# A fitted model's guesses for materials that may not exist (not calculations)

Compound  Symmetry  Functional  Universal anisotropy factor A_U
Pu3Cu2BS7  C2/m  ML-DFT-r2SCAN  0.30
Ca6TbHf6Nb2Re4Ge6  P4mm  ML-DFT-r2SCAN  0.93
Co3Fe2Ge2  R-3m, rhombohedral  ML-DFT-r2SCAN  1.44
AlNiO3  R-3, rhombohedral  ML-r2SCAN+U  0.122
Sc4SiTeSe2  P2/m, monoclinic  ML-r2SCAN+rVV10  0.59
Ni8Ir  I4/mmm, tetragonal  ML-DFT-r2SCAN  0.76
MnGa2Se3S  P1, triclinic  ML-r2SCAN+rVV10  1.26
NaMgCd6  P-6m2, hexagonal  ML-DFT-r2SCAN  0.40